Estimated by a model fitted to DFT

{"compound": "I4/mmm NbPd3(001) on I-42m Cu2CdGeSe4(001)", "method": "ML-estimated r2SCAN+rVV10", "remark": "this method failed a lab check: work of separation", "work of separation [J m-2]": 2.5}
{"compound": "Al(111) on TaN-ended TaN(0001) (ε-TaN structure)", "method": "ML-estimated r2SCAN+rVV10", "remark": "this method has passed no lab check, and failed one on pairs that react", "work of separation [J m-2]": 2.2}
{"compound": "A15 Nb3Au(111) covered by hexagonal AuSn(0001)", "method": "ML-estimated r2SCAN+rVV10", "work of separation [J m-2]": 3.5}
{"compound": "Li(110) on top of scheelite-structured SrMoO4(001)", "method": "ML-estimated r2SCAN+rVV10", "remark": "this method failed a lab check: a work of adhesion's change between two substrates", "work of separation [J m-2]": 1.2}
{"compound": "rhombohedral Ga2O3(10-11) covered by bcc Na(110)", "method": "ML-estimated r2SCAN+rVV10", "remark": "this method failed a lab check: work of separation", "work of separation [J m-2]": 1.5}
{"compound": "P6222 NbSi2(10-11) on Pm-3m TmMg(100)", "method": "ML-estimated r2SCAN+rVV10", "work of separation [J m-2]": 3.3}
{"compound": "cubic RuSi(100) covered by tetragonal Mo5Si3(100)", "method": "ML-estimated r2SCAN+rVV10", "remark": "this method failed a lab check: work of separation", "work of separation [J m-2]": 4.4}
{"compound": "P63/mcm Ti5Si3(10-10) on P42/n Nb3Si(110)", "method": "ML-estimated r2SCAN+rVV10", "work of separation [J m-2]": 4.7}
{"compound": "orthorhombic Cu2SnTe3(101) covered by NaTl-type LiGa(111)", "method": "ML-estimated r2SCAN+rVV10", "work of separation [J m-2]": 1.3}
{"compound": "I41/a SrMoO4(101) on Fm-3m RbF(100)", "method": "ML-estimated r2SCAN+rVV10", "work of separation [J m-2]": 0.5}
{"compound": "M'-GdTaO4(001) covered by body-centered tetragonal In(001)", "method": "ML-estimated r2SCAN+rVV10", "remark": "this method failed a lab check: work of separation", "work of separation [J m-2]": 0.5}
{"compound": "orthorhombic Sr3GeO(100) covered by cubic TmAu(110)", "method": "ML-estimated r2SCAN+rVV10", "remark": "this method failed a lab check: work of separation", "work of separation [J m-2]": 1.2}